Machine-learning estimates, not calculations

Crystal; Case; Theory; Remark; Distance of the +4/+3 level below the conduction band [eV]
baddeleyite-type HfO2; Na_i interstitial beside rhenium on the hafnium site; ML-estimated HSE06; shallow levels aren't counted; 3.95